Neural-network predictions for known or invented materials (not calculations)

We ran ML-r2SCAN+rVV10 on the niobium nitride (100)/indium monoselenide monolayer junction and found that its work of separation without relaxation is 1.52 J/m^2. When SnLu$_{2}$Sr$_{2}$Se$_{2}$S$_{5}$ [Ama2, No. 40] is calculated with ML-hybrid DFT (HSE06), the estimated band-gap energy is 2.94 eV. We ran ML-r2SCAN+rVV10 on NiSrBa [C2/m, No. 12] and found that its formation enthalpy is 0.01 eV per atom. We ran ML-DFT (r2SCAN) on Ni$_{21}$Ce$_{2}$B$_{6}$ [Fm$\bar{3}$m, No. 225] and found that its formation enthalpy is -0.30 eV per atom. When the (112) surface plane of CuYGeSe$_{3}$ [Cmcm, No. 63] (from the bulk band edges) is calculated with ML-hybrid DFT (HSE06), the ionization energy is 5.22 eV. We ran ML-r2SCAN+rVV10 on the ClSe$_{2}$ bilayer (remark: this method failed a lab check) and found that its interfacial work of separation is 0.253 J/m^2. We ran ML-r2SCAN+U on In$_{2}$Cr$_{4}$Al$_{8}$Nb$_{2}$O$_{25}$ [C2/c, No. 15] (remark: without LO-TO splitting) and found that its maximum zone-center phonon frequency (no LO-TO splitting) is 863 cm^-1. We ran ML-hybrid DFT (HSE06) on the (01$\bar{1}$2) surface plane of LaOF [R$\bar{3}$m, No. 166] (from the bulk band edges) and found that its ionization energy is 6.71 eV. When amorphous Ge48Ta35Si17 oxide is calculated with ML-DFT (r2SCAN) (remark: a learned potential made the glass), the static k value is 8.7. We ran ML-DFT (r2SCAN) on Cu$_{4}$SrO$_{3}$ [P$\bar{1}$, No. 2] (remark: without LO-TO splitting) and found that its maximum zone-center phonon frequency (no LO-TO splitting) is 616 cm^-1. When a-W$_{48}$Ta$_{26}$Fe$_{17}$Zr$_{9}$ is calculated with ML-DFT (r2SCAN) (remark: a learned potential made the glass), the ΔE$_{f}$ is 0.29 eV per atom. When iron (110) on yttrium phosphate (100) is calculated with ML-r2SCAN+rVV10 with HSE06 band edges, the n-type SBH is 3.46 eV. When the Sr$_{0.5}$Ca$_{0.5}$SnO$_{3}$/Ba$_{0.5}$Sr$_{0.5}$Hf$_{0.75}$Ti$_{0.25}$O$_{3}$ heterojunction, strained to KNbO$_{3}$ (001) is calculated with an ML model of a dielectric-dependent hybrid + spin-orbit coupling (remark: this method failed a lab check), the hole barrier from Sr$_{0.5}$Ca$_{0.5}$SnO$_{3}$ into Ba$_{0.5}$Sr$_{0.5}$Hf$_{0.75}$Ti$_{0.25}$O$_{3}$ is -0.48 eV. We ran ML-RPBE on the (001) surface plane of Ga$_{2}$Ta$_{4}$B$_{5}$ [P1, No. 1] and found that its N adsorption energy (RPBE) is -0.35 eV. When the Sr$_{0.5}$Pb$_{0.5}$SnO$_{3}$/Ba$_{0.5}$Pb$_{0.5}$HfO$_{3}$ heterojunction, strained to NdScO$_{3}$ (001) is calculated with an ML model of a dielectric-dependent hybrid + spin-orbit coupling (remark: this method failed a lab check), the hole barrier from Sr$_{0.5}$Pb$_{0.5}$SnO$_{3}$ into Ba$_{0.5}$Pb$_{0.5}$HfO$_{3}$ is -0.06 eV. When copper diselenide (010) (Pnnm) on copper(I) iodide (110) (F$\bar{4}$3m) is calculated with ML-r2SCAN+rVV10 with HSE06 band edges (remark: this method failed a lab check), the n-type SBH is 2.13 eV. We ran ML-r2SCAN+U on MnCo$_{3}$Pr$_{4}$O$_{12}$ [P$\bar{1}$, No. 2] (for T = 300 K) and found that its isotope-pure lattice thermal conductivity (LTC) is 4.6 W/m·K. We ran ML-hybrid DFT (HSE06) on NaHMoO$_{4}$ [P$\bar{1}$, No. 2] and found that its estimated band-gap energy is 5.68 eV. When Os$_{2}$GaV$_{2}$Al$_{4}$Nb [P$\bar{1}$, No. 2] is calculated with ML-r2SCAN, quasi-harmonic to first order, the average linear CTE at 300 K (r2SCAN) is 7.5 10⁻⁶/K. We ran ML-HSE06 + spin-orbit coupling on the In$_{0.375}$Ga$_{0.625}$As$_{0.8125}$Sb$_{0.1875}$/indium phosphide heterojunction, strained to InP (001) (remark: this method failed a lab check) and found that its hole barrier from In$_{0.375}$Ga$_{0.625}$As$_{0.8125}$Sb$_{0.1875}$ into InP is 0.66 eV. When GaMg$_{2}$SbO$_{6}$ [Pna2$_{1}$, No. 33] (for T = 300 K) is calculated with ML-DFT (r2SCAN), the isotope-pure lattice thermal conductivity (LTC) is 5.0 W/m·K. We ran ML-hybrid DFT (HSE06) on a vanadium-for-lithium substitution in TaLi$_{7}$O$_{6}$ [R3, No. 146] (remark: further charges may be stable) and found that its (+/0) charge transition level above the VBM is 4.72 eV. When BaNiSe$_{2}$O$_{6}$ [Pnma, No. 62] is calculated with ML-r2SCAN+U (remark: without LO-TO splitting), the maximum zone-center phonon frequency (no LO-TO splitting) is 844 cm^-1. We ran ML-DFT (r2SCAN) on the amorphous SiO$_{2}$/HfO$_{2}$ interface modified by an oxide layer of 50 at.% Ho and 50 at.% Lu on a cation basis (remark: a learned potential made the glass; this method failed a lab check; the HfO2 is largely crystalline) and found that its ΔV$_{th}$ is -0.287 V.